We used a machine-learned model to estimate what the named method would give for every value below; these are not calculations or measurements. Some random noise has been added.

Going by ML-r2SCAN+rVV10, the relaxed work of separation (impurity left on the energetically preferred surface) for a film of V(110) on V-ended V2AlC(0001) (211 MAX structure) with 4.4 B atoms per square nanometre at the interface (remark: this method has passed no lab check, and failed one on pairs that react) should be 5.96 J/m2.
For a layer of Cu(111) on a substrate of MoSi-ended A15-type Mo3Si(001) with N at an areal density of 13.7 nm^-2 sandwiched between them (remark: this method has passed no lab check, and failed one on pairs that react), we find the ML-r2SCAN+rVV10 separation energy per unit area (after relaxation, impurity kept on the side that minimizes the energy) to be 2.23 J/m2.
Applied to InGaZnO4 containing P on the In sublattice and a single vanadium interstitial as nearest neighbours, ML-HSE06 gives the neutral binding energy (referenced to the two isolated neutral defects, positive if pairing is favoured) as 2.2 eV.
In the ML-HSE06 description of a vacant site bordered by four Sb in substitutional positions in Si (Fd-3m) after capturing an extra Fe atom between lattice sites, the capture energy (drop in energy on adding one neutral interstitial to the neutral cluster) is 1.3 eV.
The entry for the Ti interstitial immediately neighbouring a single Li interstitial in bixbyite Sc2O3 records the ML-HSE06 complex binding energy (sum of the two neutral formation energies minus that of the neutral pair) as about 0.04 eV.
Method: ML-r2SCAN; property: segregation energy per atom (most stable interface position minus a position inside the semiconductor); structure: the Sn_Si substitutional defect at the plane of contact between YGa2 (relaxed from COD 1523117) and Si(111) (remark: an idealized interface); value: -0.02 eV.
In the case of the Ag interstitial at the interface that SiGe(110) forms with Zr5Ge3 (remark: an idealized interface), the dopant segregation energy (positive if the dopant prefers the semiconductor interior to every interface site) from ML-r2SCAN is -1.8 eV.
Method: ML-HSE06; property: neutral-state binding energy; structure: an interstitial Au atom paired with La substituting for Si at nearest-neighbour distance in SiGe (F-43m); value: about 2.34 eV.
For the Co(0001)/bixbyite-type Y2O3(110) interface with S at a coverage of 2/3 ML (remark: this method failed a lab check: a work of adhesion's change between two substrates), we find the ML-r2SCAN+rVV10 relaxed work of separation (impurity left on the energetically preferred surface) to be 0.51 J/m².
The table lists the ML-HSE06 defect binding energy (pair and separate parts all uncharged, positive means bound) for a defect pair in Ge (Fd-3m) with the Al interstitial next to an interstitial Pd atom as about 1.84 eV.
If you need the defect-defect binding energy for an extra vanadium atom between lattice sites as a nearest neighbour of the Co_Y substitutional defect in Y2O3 (Ia-3) (remark: all defects neutral), ML-HSE06 gives 4.25 eV.
